Approximate values: calculated results with some random noise added.

The E_mig within the (0 0 1) plane obtained with approximate HSE06 for interstitial Cu (Cu_{i}) diffusion in wurtzite ZnO (P6_3mc, singly positive) is about 0.37 eV.
Entry for diffusion of Ge-site Sb via Ge vacancies in diamond-cubic Ge (Fd-3m, doubly negative, unpaired electrons: 1) (remark: At the lowest form or the saddle a carrier is only weakly bound, and spreads over much of the supercell; The program warned of excitonic_instability at the lowest form or on the highest hop, so an electronic state may not be the lowest): approximate HSE06 migration energy (Em) for three-dimensional transport = 1.2 eV.
Result for diffusion of Zr-site Re via Zr vacancies in rock salt ZrN (Fm-3m) (remark: The lowest form has the vacancy as far from the guest as the definition allows, so they may repel, and be kept together only by the definition), approximate r2SCAN level, migration energy (Em) for three-dimensional transport: 3.80 eV.
Approximate HSE06 | interstitial Ag (Ag_{i}) diffusion in diamond-cubic Si (Fd-3m, singly positive) | migration energy (Em) for three-dimensional transport | about 0.6 eV
